Output of a DFT surrogate for known or invented materials (not simulated directly).

With ML-DFT (r2SCAN), we obtain for the amorphous SiO2/HfO2 interface modified by a layer of thorium oxide (remark: a learned potential made the glass; this method failed a lab check; the HfO2 is largely crystalline) a Vt shift of -0.413 V.
With ML-r2SCAN+U, we obtain for Cr and In on each other's sites in Sr3InCrO6 in R-3c (charge: 0) a ΔE for site exchange of a nearby atom pair of 1.57 eV.
Calculations on the LaSiBr bilayer with ML-r2SCAN+rVV10 (remark: this method failed a lab check) yield a work of adhesion (Wad) of 0.242 J/m².
Calculations on a (11-20)-oriented surface of AlHfPt in P-62m, hexagonal with ML-DFT (r2SCAN) yield a surface energy per unit area of 2.06 J/m².
With ML-r2SCAN+rVV10 with HSE06 band edges, we obtain for an Al(110) (Fm-3m) contact to YBO3(100) (Cmcm) (remark: this method failed a lab check) a Schottky barrier height for electrons of 2.29 eV.
Calculations on the Ge–Sb exchange defect in Ge3O9RbSb in P-6c2, hexagonal (charge: 0) with ML-DFT (r2SCAN) yield a ΔE for site exchange of a nearby atom pair of 1.34 eV.
With ML-DFT (r2SCAN), we obtain for an Y2C contact to ZnSe(110) an interface energy E_int of -2.11 J/m².
With ML-r2SCAN+D3, we obtain for amorphous Ga6As16Te19Se59 (remark: a learned potential made the glass) an energy of formation of -0.05 eV per atom.
With ML-DFT (r2SCAN), we obtain for Ga3KNa8P6 in Pnma, orthorhombic a me* of 0.46 mₑ.
Calculations on a (210)-oriented surface of Ir5S8 in F-43m, cubic with ML-DFT (r2SCAN) yield a work function φ of 5.32 eV.
Calculations on WS2 monolayer on an Ir(110) electrode with ML-r2SCAN+rVV10 yield an unrelaxed work of separation W_sep of 1.76 J/m².
With ML-DFT (r2SCAN), we obtain for BaAg2UO5 in Immm an estimated bandgap of 1.39 eV.